Surrogate-model predictions

formula  method  remark  work of separation [J/m²]
P63/mmc Zr(10-11) on Fm-3m PbS(110)  surrogate r²SCAN+rVV10  this method failed a lab check: work of separation  2.5
AgAlTe₂(101) on an Ag₃PS₄(100) substrate  surrogate r²SCAN+rVV10  -  0.8